A fitted model's guesses for known or invented materials.

* FeY2Zr3 (space group No. 166): ML-r²SCAN bulk elastic modulus 70 GPa
* PdZn7 (space group No. 225): ML-r²SCAN bulk elastic modulus 111 GPa
* MgNiPtS4Zn (110) (space group No. 1): an ML model of the study of adsorption in HSE06+D4 (starting from r2SCAN's structures) E_ads of CO (HSE06+D4) -1.45 eV
* In0.5Ga0.5As/In0.3125Al0.6875As0.3125P0.6875 heterostructure, coherently strained to (001)-oriented In0.375Ga0.625As: ML-HSE06 + SOC (remark: this method failed a lab check) hole barrier from In0.5Ga0.5As into In0.3125Al0.6875As0.3125P0.6875 0.54 eV
* GaSb/In0.4375Ga0.5625As heterostructure, coherently strained to (001)-oriented InP: ML-HSE06 + SOC (remark: this method failed a lab check) electron barrier from GaSb into In0.4375Ga0.5625As -0.85 eV
* PtC (space group P312), (11-22) surface: ML-r²SCAN surface formation energy 1.39 J m⁻²
* HfN3Si8Ti4Zr2 (001) (space group No. 10): ML-RPBE RPBE-calculated adsorption energy E_ads for CO -0.62 eV
* AlBr6Cs (space group No. 2): ML-HSE06 estimated energy band gap 3.36 eV
* In0.4375Ga0.5625As0.75P0.25/In0.8125Al0.1875As heterostructure, coherently strained to (001)-oriented InP: ML-HSE06 + SOC (remark: this method failed a lab check) hole barrier from In0.4375Ga0.5625As0.75P0.25 into In0.8125Al0.1875As -0.02 eV
* amorphous Ge21As10Se30S39: ML-r2SCAN+rVV10 (remark: a learned potential made the glass) energy of formation -0.17 eV atom⁻¹
* Fe3Ga2Ir8Rh3 (space group No. 115): ML-r²SCAN bulk elastic modulus 277 GPa
* Ccce AuSn4(110) on R3m Sb2TeSe2(0001): ML-r2SCAN+rVV10 with HSE06 band edges (remark: this method failed a lab check) electron Schottky barrier -0.21 eV